| Compound | Space group | Case | Method | Ionisation energy [eV] |
|---|---|---|---|---|
| Ca2CdSi2O7 | P-421m | (100) surface, from the bulk band edges | ML-r2SCAN meta-GGA | 7.31 |
| PbAs<sub>4</sub>Se<sub>7</sub> | P-3m1, no. 164 | (10-14) face, from the bulk band edges | ML-r2SCAN+rVV10 | 4.91 |
| SrGa<sub>2</sub>O<sub>4</sub> (strontium gallate) | Pmmn, no. 59 | (001) face, from the bulk band edges | ML-HSE06 hybrid DFT | 5.97 |
| C<sub>14</sub>H<sub>20</sub>TiNiN<sub>4</sub>O<sub>12</sub> | P-1, no. 2 | (-111) face, from the bulk band edges | ML-HSE06 hybrid DFT | 6.57 |